{"formula": "orthorhombic FeMg intermetallic", "sg": "Pmma, orthorhombic", "xc": "ML-r2SCAN", "R at λ = 450 nm [%]": 55.2}